Estimates only: a machine-learned model predicted what each named method would give, and no value below is a calculation or measurement. Some random noise has been added.

We consider bulk hexagonal BN with Mn occupying one B site sitting right next to interstitial C, for which the surrogate HSE06 pair stabilization energy (energy saved by combining two neutral defects into a neutral complex) is 2.1 eV.
The binding energy (energy released when two neutral defects form a neutral pair) that surrogate HSE06 assigns to a single Be atom replacing W adjacent to an added H atom on top of the layer in monolayer WSe2 is 1.9 eV.
For the Te_O substitutional defect paired with one Bi atom in place of a host O atom at nearest-neighbour distance in MgO, the surrogate HSE06 neutral complex binding energy is about 1.42 eV.
For the nearest-neighbour configuration of one H atom in place of a host O atom and an interstitial Pd atom in bixbyite In2O3, we find the surrogate HSE06 pair dissociation energy (energy needed to split the neutral pair into isolated neutral defects) to be about 2.5 eV.
The table lists the surrogate HSE06 complex binding energy (sum of the two neutral formation energies minus that of the neutral pair) for the 1NN complex of one W atom in an interstitial position with Cl at a site normally held by Se in zinc-blende ZnSe as 0.79 eV.
Surrogate HSE06 predicts the defect binding energy (pair and separate parts all uncharged, positive means bound) for CdTe with F substituting for Te sitting right next to Ag at an interstitial site to be 1.05 eV.
Turning to P occupying one N site with one Na atom in an interstitial position as its nearest neighbour in AlN, the surrogate HSE06 neutral-pair binding energy amounts to 1.0 eV.
Surrogate HSE06 puts the neutral binding energy (referenced to the two isolated neutral defects, positive if pairing is favoured) for the nearest-neighbour configuration of a single Au atom replacing Cu and one Nb atom in an interstitial position in Cu2O (Pn-3m) at 1.2 eV.
Note that the surrogate HSE06 defect binding energy (pair and separate parts all uncharged, positive means bound) for one Ni atom in place of a host Al atom with O at an interstitial site as its nearest neighbour in LaAlO3 is 0.1 eV.
Q: What is the surrogate HSE06 neutral-state binding energy for an extra W atom between lattice sites and the Zn interstitial in adjacent positions in the GaAs lattice? A: 0.53 eV.
The short answer is that the surrogate HSE06 defect binding energy (pair and separate parts all uncharged, positive means bound) for a defect pair in monolayer MoTe2 with an adsorbed Au atom next to an adsorbed S atom is 1.91 eV.
The defect-defect binding energy obtained with surrogate HSE06 for one C atom in an interstitial position next to one Nb atom in an interstitial position in LaAlO3 (R-3c) (remark: all defects neutral) is 4.5 eV.
The surrogate HSE06 functional places the pair binding strength (energy by which the neutral pair lies below its separate neutral constituents) for the first-neighbour pair formed by one Ta atom in an interstitial position and a single Be atom replacing Al in LaAlO3 at 6.0 eV.
